Estimates, from a fitted model

compound | ML-estimated band gap [eV]
CsTe2N6 2.7
Mg(AlTe2)2 (I-4) 2.7
ScCu(GeSe3)2 (P-31c) 1.3
InSe0.25Te0.75 0.46
PtSnZr 1.1
Bi6Co3IO10 1.9
MgSb2Pb3O9 (Pm-3m) 3.2
K2SiS3 3.7